{"compound": "Ba(110) in contact with SnO2(110)", "method": "ML-r2SCAN+rVV10 with HSE06 band edges", "Ec − EF at the interface [eV]": -0.73}